Rough figures, taken from calculations and perturbed at random.

For the work of separation for In(101) deposited on 4H-type SiC(11−20) (remark: this method failed its lab check), the approximate r²SCAN+rVV10 value is 1.7 J/m².
The short answer is that the approximate r2SCAN migration barrier (in all three dimensions) for Ag_i migration in rhombohedral AlLaO3 (charge state +1) is about 1.2 eV.
Result for CaAg(111) deposited on Nb3Te4(11-20), approximate r²SCAN+rVV10 level, work of separation: about 0.9 J/m².
The approximate r²SCAN with HSE06 band edges functional places the electron barrier for the InAlP2(110)/Sc3Si5 interface (remark: this method failed a lab check: a barrier's change between two contacts on one III–V crystal; this method failed a lab check: a barrier's change between two nitrides or other such compounds on Si or Ge) at 0.49 eV.
Within the approximate HSE06 approximation, the segregation energy (from the interior of InP) for Fe_Al or Fe_In at the In0.5Al0.5As/InP(001) interface (incorporated dose: 1.43x10^14 at/cm2) takes the value about 0.0 eV.
Approximate r2SCAN vacancy formation energy for the Cu–vacancy pair moving on the Ni sublattice in Ni: 1.5 eV.
For reference, the approximate r²SCAN (VASP, relaxed) shift of the electron barrier for B for Si in plane 3 (site 1, with 4 Si as neighbours) at a contact of amorphous Ti0.33Si0.67 on Si, sample 4 is 0.71 eV.
Modelling As on N's site next to interstitial H in wurtzite GaN (P63mc) with approximate HSE06, one finds that the binding energy (positive if they attract) (between neutral defects) is about 0.54 eV.
With exchange and correlation described by approximate HSE06+SOC, the electron barrier from the first layer into the second for the In0.5625Al0.4375As0.875Sb0.125/In0.3125Ga0.6875As0.25Sb0.75 interface on InAs(001) is about 0.2 eV.
Q: What is the approximate r²SCAN+rVV10 with HSE06 band edges electron barrier from the lower sheet into the upper for LaOCl on CH? A: -1.36 eV.
Within the approximate r2SCAN approximation, the vacancy formation energy for the W–vacancy pair moving on the Rh sublattice in Rh takes the value about 1.96 eV.
For C_i migration in GaP (charge state +2), the approximate HSE06 migration barrier (in all three dimensions) is 1.27 eV.
[approximate r2SCAN] The migration barrier (within the (0 0 1) plane) for the C–vacancy pair moving on the O sublattice in hexagonal La2O3 (charge state 0) is 0.8 eV.
If you need the hole barrier for the N-terminated diamond(111)/Gd3Si5 interface (remark: this method failed its lab check; 4f levels left out), approximate r²SCAN with HSE06 band edges gives 2.77 eV.
Next is a N atom occupying an O lattice site next to a Mg atom occupying an Al lattice site in alpha-Al2O3, where approximate HSE06 puts the binding energy (positive if they attract) (Mg_Al(-1) + N_O(+2) → Mg_Al–N_O(+1)) at about 1.20 eV.
